Estimated by a model fitted to DFT

Compound & Space group & Case & Theory & Remark & Result \\
\hline
Si & - & pair made of substitutional sulfur and an interstitial vanadium atom & ML-predicted HSE06 & - & binding energy E_b (energy cost of separating the pair) for Fermi level at the valence band maximum -0.23 eV \\
BN & F-43m & Cl on N's site next to Fe on B's site & surrogate HSE06 & - & binding energy E_b (energy cost of separating the pair) for (Cl_N–Fe_B)[0] formed from Cl_N[+] + Fe_B[−] 2.38 eV \\
ZrO2 & P21/c & niobium hopping between interstitial positions, monoclinic, q = +5 & ML-predicted r2SCAN & - & migration barrier 2.14 eV \\
ferroelectric orthorhombic HfO2 & - & pair made of lutetium on the hafnium site and an interstitial carbon atom (Lu_Hf–C_i) & ML-HSE06 & shallow levels aren't counted & (3−/−) CTL below the CBM 2.14 eV \\